These notes report only estimates from a machine-learned model of what the named methods would give, not calculations or measurements. Some random noise has been added.

The ML-HSE06 hybrid DFT prediction for the binding energy Eb for neutral defects (isolated defects minus complex) of Cr on W's site next to interstitial Hf in 2H-WSe2 (P63/mmc) is about 1.5 eV.
For the association energy (neutral defects, energy released on pairing) for a Sb dopant on an O site adjacent to a vanadium dopant on a Si site in zircon-type ZrSiO₄, the ML-HSE06 hybrid DFT value is 3.82 eV.
For the binding energy (positive if they attract) (between neutral defects) for a nearest-neighbor Ba_{Al}–Pd_{Al} pair in θ-Al2O3, the ML-HSE06 hybrid DFT value is 0.77 eV.
For a system consisting of As on O's site next to Re on Al's site in theta-Al2O3 (C2/m), the ML-HSE06 hybrid DFT binding energy E_b for neutral pair from neutral constituents (energy cost of separating the pair) is 2.2 eV.
The ML-HSE06 hybrid DFT prediction for the binding energy Eb for neutral defects (energy cost of separating the pair) of a vacancy of Al next to Na on Al's site in zinc-blende AlAs (F-43m) is 1.20 eV.
